Surrogate-model predictions

Formula  Method  Work of separation [J/m²]
tetragonal ZrAl3(001)/trigonal NiTe2(0001) stack  ML-estimated r²SCAN+rVV10  1.38
rhombohedral MgCN2(01-12)/tetragonal SrO2(001) stack  ML-estimated r²SCAN+rVV10  0.4